Estimates, from a fitted model

For each compound: ML-estimated mean atomic volume [Å³/atom]; ML-estimated melting point [K]; ML-estimated enthalpy of formation ΔH_f [eV/atom]
Y$_{3}$Sn: 29, 1883, -0.56
Gd$_{2.99}$Pr$_{0.01}$ReO$_{8}$: 12.9, 2022, -3.13
SrZrBi2O6: 15.3, 1662, -2.39
Fe2GeMn2O8 (Pbcn): 10.8, 1532, -1.88
Er$_{3.9}$Dy$_{0.1}$InNi$_{2}$Ge$_{4}$: 19.3, 1619, -0.80
Tb$_{3}$FeGeBO$_{9}$: 11.6, 1776, -3.03
Ti4NiH4Ta4Br2O10: 12.8, 1470, -2.12
Ag$_{4}$O$_{3.46}$Te$_{0.54}$Ti: 15.8, 1121, -1.20
BaTl$_{1.84}$Ga$_{0.16}$Sc$_{2}$: 29, 1347, -0.42
CsH5Cl2C6N6: 14.2, 420, 0.03
H$_{3}$C$_{6}$BrN$_{2}$O: 12.4, 571, 0.01
ZnH$_{2}$C$_{4}$N$_{4}$O$_{6}$: 11.9, 530, -0.55
LaLi$_{0.95}$Pt$_{0.05}$Ge$_{2}$: 21, 1400, -0.71
TiIn$_{6}$H$_{7}$NCl$_{4}$: 18.7, 577, -0.49
HClO$_{4}$: 12.6, 246, -0.26
NaMn$_{3}$SbW$_{2}$O$_{14}$: 11.5, 1384, -2.06
AlPH8C3S3: 13.8, 440, -0.22
Ba$_{2}$AlF$_{7}$: 15.1, 1263, -4.14
Tb$_{3}$Ga$_{4.03}$Al$_{0.97}$O$_{12}$: 11.7, 1963, -3.06
Ca$_{5}$P$_{2.7}$As$_{0.3}$O$_{12.89}$H$_{0.89}$F$_{0.09}$Cl$_{0.04}$: 12.5, 1717, -3.07
Pr2SmBiH6O9: 11.5, 1182, -2.16
WSe$_{1.8424}$O$_{0.1176}$ (Pa$\bar{3}$): 20, 1598, -0.63
VOI$_{9}$: 39, 416, -0.35
Tm$_{2}$W$_{5}$O$_{13}$: 11.9, 2023, -2.58
BaZn$_{3}$Ru$_{4}$O$_{12}$ (Im$\bar{3}$): 11.1, 1513, -1.57
BaCe$_{2}$ZnO$_{5}$: 14.9, 2034, -3.24
Na$_{2}$Ag$_{4}$S$_{3}$ (C2/m): 20, 1061, -0.52
AuBO$_{3}$: 11.7, 961, -1.29
BaZnAuO$_{3}$F: 15.0, 1346, -1.86
La$_{2}$Lu$_{5}$O$_{5}$: 18.6, 2146, -2.62
Ag$_{2}$IClO$_{3}$: 17.8, 657, -0.40
SeTeO$_{5}$: 14.5, 829, -0.94